Sr$_{4}$Ho$_{5}$Ge$_{2}$Rh$_{3}$Au$_{11}$ in No. 6
functional: ML-r²SCAN
rms Fermi velocity: 4.25 ×10⁵ m/s

La$_{2}$Mg$_{4}$InSi$_{3}$ in No. 115
functional: ML-r²SCAN
rms Fermi velocity: 6.04 ×10⁵ m/s

YPd2Ga2 in I4/mmm
functional: ML-r²SCAN
rms Fermi velocity: 6.28 ×10⁵ m/s

Nb$_{5}$Pb$_{2}$Te$_{2}$ in No. 139
functional: ML-r²SCAN
rms Fermi velocity: 3.83 ×10⁵ m/s

W$_{2}$Zr$_{2}$Pd in No. 12
functional: ML-r²SCAN
rms Fermi velocity: 3.88 ×10⁵ m/s

La$_{3}$MnAu$_{2}$ in No. 26
functional: ML-r²SCAN
rms Fermi velocity: 2.13 ×10⁵ m/s

SrY$_{2}$Si$_{9}$ in No. 166
functional: ML-r²SCAN
rms Fermi velocity: 5.97 ×10⁵ m/s

Cu$_{6}$ZnSi in No. 200
functional: ML-r²SCAN
rms Fermi velocity: 8.0 ×10⁵ m/s

Mg$_{4}$Zn$_{3}$Pt$_{2}$W$_{6}$N$_{5}$ in No. 156
functional: ML-r²SCAN
rms Fermi velocity: 5.06 ×10⁵ m/s

Pd$_{3}$Ag$_{5}$ in No. 15
functional: ML-r²SCAN
rms Fermi velocity: 8.6 ×10⁵ m/s

Nb4GeRh3 in P4/mmm
functional: ML-r²SCAN
rms Fermi velocity: 4.97 ×10⁵ m/s

Mn$_{2}$Co$_{5}$Ga$_{2}$ in No. 12
functional: ML-r²SCAN
rms Fermi velocity: 3.41 ×10⁵ m/s

MoAl in No. 74
functional: ML-r²SCAN
rms Fermi velocity: 5.11 ×10⁵ m/s

HfMo$_{2}$Fe$_{9}$ in No. 166
functional: ML-r²SCAN
rms Fermi velocity: 2.42 ×10⁵ m/s

La$_{6}$GaS$_{2}$Se$_{3}$ in No. 111
functional: ML-r²SCAN
rms Fermi velocity: 4.56 ×10⁵ m/s

Hf$_{2}$ZrPt$_{9}$ in No. 123
functional: ML-r²SCAN
rms Fermi velocity: 5.12 ×10⁵ m/s

Ba2Pd4Zn3Sn in P-4m2
functional: ML-r²SCAN
rms Fermi velocity: 5.43 ×10⁵ m/s

Ba3Sr2Dy5Mg10In10 in P4/n
functional: ML-r²SCAN
rms Fermi velocity: 3.55 ×10⁵ m/s

CaPAuAl$_{2}$ in No. 44
functional: ML-r²SCAN
rms Fermi velocity: 7.02 ×10⁵ m/s

Ga10Cu10N5O11 in R3m
functional: ML-r²SCAN
rms Fermi velocity: 3.03 ×10⁵ m/s

LaRu$_{2}$Ga$_{3}$ in No. 63
functional: ML-r²SCAN
rms Fermi velocity: 3.92 ×10⁵ m/s

SnMn$_{2}$Ni$_{9}$ in No. 123
functional: ML-r²SCAN
rms Fermi velocity: 4.23 ×10⁵ m/s

MgSiHgPd in No. 123
functional: ML-r²SCAN
rms Fermi velocity: 9.8 ×10⁵ m/s

Cr$_{3}$Co in No. 65
functional: ML-r²SCAN
rms Fermi velocity: 2.69 ×10⁵ m/s

Sc$_{3}$Pt$_{5}$ in No. 150
functional: ML-r²SCAN
rms Fermi velocity: 3.79 ×10⁵ m/s

Zn$_{3}$Si$_{2}$ in No. 166
functional: ML-r²SCAN
rms Fermi velocity: 12.4 ×10⁵ m/s

Hf6Ge2B in P-62m
functional: ML-r²SCAN
rms Fermi velocity: 4.08 ×10⁵ m/s

TaRh$_{2}$Cu$_{2}$ in No. 12
functional: ML-r²SCAN
rms Fermi velocity: 4.12 ×10⁵ m/s

Sr$_{2}$Ag$_{3}$PdZn$_{4}$ in No. 107
functional: ML-r²SCAN
rms Fermi velocity: 7.41 ×10⁵ m/s

La14SrCa in P4/mmm
functional: ML-r²SCAN
rms Fermi velocity: 2.70 ×10⁵ m/s

Cu$_{3}$Ir$_{2}$Ga$_{8}$ in No. 65
functional: ML-r²SCAN
rms Fermi velocity: 7.54 ×10⁵ m/s

YAgGa in No. 189
functional: ML-r²SCAN
rms Fermi velocity: 4.95 ×10⁵ m/s